Surrogate-model predictions

Task: estimate the surrogate DFT-HSE06 result for W diffusing interstitially in ZnSe (q = +4).
Answer: migration barrier 1.62 eV

Task: estimate the ML-predicted DFT-HSE06 result for Cd diffusing interstitially in θ-Al<sub>2</sub>O<sub>3</sub> (C2/m, monoclinic) (q = +2).
Answer: migration barrier 0.81 eV